Estimates from a network trained on simulations for real and hypothetical materials:

ML-r2SCAN+U predicts that CuZnO₂ (copper zinc oxide) (space group C2/m) has an electron effective mass of 2.36 m_0. ML-r2SCAN+rVV10 gives CsLiMoS₄ (cesium lithium molybdenum sulfide) (space group P2₁/m) an electron effective mass of 1.67 m_0. ML-r2SCAN+rVV10 predicts that ordered K₀.₅Rb₀.₅YAg₂Cl₆ (space group R3) has an electron effective mass of 0.46 m_0. ML-r²SCAN gives O₁₁P₂W₂ (space group P2₁/m) an electron effective mass of 2.49 m_0. ML-r2SCAN+U gives tin sesquioxide (space group Pnma) an electron effective mass of 0.67 m_0. ML-r2SCAN+U gives ZnYV2O6 (space group Pc) an electron effective mass of 5.1 m_0. ML-r2SCAN+rVV10 gives Na₂Sr₃PaS₆ (sodium strontium protactinium sulfide) (space group C2/m) an electron effective mass of 1.89 m_0. ML-r2SCAN+U predicts that YSc₂Ti₃O₉ (yttrium scandium titanium oxide) (space group Pca2₁) has an electron effective mass of 4.9 m_0. ML-r2SCAN+rVV10 gives BrCdCl (space group C2/m) an electron effective mass of 0.33 m_0. ML-r2SCAN+U predicts that Hf₂V₂O₉ (hafnium vanadium oxide) (space group Cmce) has an electron effective mass of 1.63 m_0. ML-r²SCAN predicts that MgZnS2 (space group P3m1) has an electron effective mass of 0.235 m_0. ML-HSE06 with spin-orbit coupling where it matters, over all directions gives Sr₆Gd₂Al₄O₁₅ (strontium gadolinium aluminum oxide) (space group C2/m) an electron effective mass of 0.57 m_0. ML-r²SCAN gives C3H8NaO6P (space group C2/c) an electron effective mass of 4.5 m_0. ML-r²SCAN predicts that GeHMgNaO₄ (space group P2₁) has an electron effective mass of 0.44 m_0. ML-r2SCAN+U+rVV10 gives Cs₃MnBr₅ (cesium manganese bromide) (space group I4/mcm) an electron effective mass of 7.9 m_0. ML-r2SCAN+rVV10 gives Li3LuAt6 (space group P312) an electron effective mass of 1.10 m_0. ML-r2SCAN+rVV10 predicts that NaPb₂BiCl₈ (sodium lead bismuth chloride) (space group P2/m) has an electron effective mass of 0.82 m_0. ML-r2SCAN+rVV10 predicts that K₂BaCeSe₄ (potassium barium cerium selenide) (space group P2/m) has an electron effective mass of 31 m_0. ML-r2SCAN+rVV10 gives CsYMnTe₃ (cesium yttrium manganese telluride) (space group Cmcm) an electron effective mass of 1.95 m_0. ML-r2SCAN+rVV10 predicts that Cd₆SSc₂Te₈ (space group P2₁/m) has an electron effective mass of 1.21 m_0. ML-r2SCAN+rVV10 gives C5H6BiO7Ge3 (space group P21) an electron effective mass of 3.7 m_0. ML-r2SCAN+rVV10 predicts that C₁₀H₈CdClN₃Se (space group P-1) has an electron effective mass of 5.3 m_0. ML-r²SCAN gives AcAuBaK₂O₆Pd (space group P-1) an electron effective mass of 2.33 m_0. ML-r2SCAN+U gives MgBeCr₂F₈ (magnesium beryllium chromium fluoride) (space group C2/m) an electron effective mass of 8.0 m_0. ML-r2SCAN+rVV10 predicts that GaH₉N₂W₂ (space group P-42₁m) has an electron effective mass of 1.06 m_0. ML-r2SCAN+U predicts that Cu₂O₂₄P₆V₃Zn (space group P1) has an electron effective mass of 14.0 m_0. ML-r2SCAN+U+rVV10 gives K2SnBr4H2 (space group C2/m) an electron effective mass of 0.53 m_0. ML-r2SCAN+rVV10 gives GeS₅Sc₂ (space group Imm2) an electron effective mass of 0.72 m_0. ML-r²SCAN gives CaAlGaF₈ (calcium aluminum gallium fluoride) (space group P1) an electron effective mass of 0.64 m_0. ML-r²SCAN predicts that Ag₂BBiS₄ (space group P-6) has an electron effective mass of 0.56 m_0. ML-r²SCAN predicts that AlO₉Sm₃W (space group P6₃) has an electron effective mass of 3.3 m_0. ML-r2SCAN+rVV10 predicts that antimony(V) sulfide (space group C2/c) has an electron effective mass of 0.60 m_0.